Estimates, from a fitted model

Columns: ML-estimated Debye temperature [K]; ML-estimated enthalpy of formation ΔH_f [eV/atom]; ML-estimated bulk modulus [GPa]; ML-estimated thermal conductivity [W/(m K)]
hexagonal GaSr3K3P4 (P6_3mc, No. 186) 260, -0.9, 34.3, 1.3
LaPtIn2 210, -0.8, 85, 15
SrSiP 350, -0.8, 54, 6.3
B2H3SeN10 280, 0.08, 12.5, 2.7
Pb0.17Sn0.7S0.3Te0.83 160, -0.33, 34.4, 0.45
SrSn5 180, -0.33, 42.8, 13
BiIrZr 250, -0.8, 149, 6.5
CoRuSb 310, -0.11, 170, 21
Pt2CeGe2 220, -0.9, 133, 13
NdSi2Pd 370, -0.9, 114, 22
MgNi1.75Sb0.75Si0.25 330, -0.42, 112, 23
Lu2.7Sr0.3Ge 220, -0.60, 61, 2.3
IrSi3Sr 340, -0.64, 109, 21
BiBeK 220, -0.22, 27.8, 6.3
cobalt diboride (CoB2) 800, -0.19, 255, 40
Y6Ru5Ag 270, -0.37, 98, 49
SmSi4Ni 490, -0.55, 113, 24
Co2.64SiTe1.7Se0.3 290, -0.30, 80, 3.5
W7Ta3 340, -0.08, 277, 100
BiS3 200, -0.26, 29.2, 1.5
Pr0.94Nd0.06PtSi 240, -1.2, 135, 5.6
cubic RhNi3Co3Zn3 (Fm-3m, No. 225) 360, -0.17, 162, 43
NdCo2As2 320, -0.78, 89, 13
monoclinic Cd2Sb4Pb5S2 (C2/m, No. 12) 140, -0.21, 37.8, 0.60
NiYBP 520, -1.0, 147, 21
CrAs0.81Sb0.19 360, -0.26, 100, 4.4
lanthanum gadolinium oxide (LaGdO3) 380, -3.8, 135, 2.1
RuCrP 480, -0.57, 196, 9
W0.68Y0.32 280, 0.05, 173, 21
Ti0.48Y0.52Mn2P12 580, -0.42, 98, 5.1
VLa 170, 0.11, 49.3, 8
Pnma SrCaBi2 160, -0.9, 34.0, 15